Estimated by a model fitted to DFT

According to ML-HSE06, Ti migration by the interstitial mechanism in InGaAs2 in P-4m2 (ordered zinc-blende, charge 0) has a migration barrier of 0.89 eV.
At the estimated HSE06 level, a complex of a substitutional tellurium impurity and a cobalt interstitial defect (Te_{Ge}–Co_{i}) in Ge (germanium) shows a binding energy (Te_{Ge}•• + Co_{i}• -> (Te_{Ge}–Co_{i})•••, isolated defects minus complex) of -0.67 eV.